Estimates from a network trained on simulations for possibly hypothetical materials.

Sc5In3 [P63/mcm], (0001) surface by ML-r2SCAN meta-GGA => electron work function 3.22 eV
Ge4As2Te7(0001) (R-3m)/BaO2(001) (I4/mmm) stack by ML-r2SCAN+rVV10 with HSE06 band edges => VBO (Ge4As2Te7 − BaO2) 1.39 eV